Formula, Space group, System, Theory, Remark, Result
monoclinic Cd₃AsCl₃, Pm, -, ML-r2SCAN+rVV10, -, estimated band gap 1.28 eV
triclinic GdTaNb₆Sb₃Au, P1̄, -, ML-r2SCAN, -, resistivity at 300 K 84 μΩ cm
tetragonal ordered Rb₀.₆Li₀.₄NbO₃, P4bm, -, ML-r2SCAN, -, estimated band gap 2.76 eV
orthorhombic Pt₇GaScO₆, Pmm2, (111) surface plane, ML-r2SCAN, -, work function 5.26 eV
hexagonal AgLa₃GeSe₇, P6₃, -, ML-r2SCAN, -, static dielectric constant 16.8
Ta₃Sb on top of β-Ga₂O₃(100), -, -, ML-r2SCAN with HSE06 band edges, this method failed a lab check, electron barrier 0.46 eV
tetragonal PbBaSeBrF, P4/nmm, (110) surface plane, ML-r2SCAN+D4, -, ionization potential 4.68 eV
Ga8Fe6Co5Ni4, Pc, (010) surface, ML-r2SCAN, -, surface energy 1.73 J/m²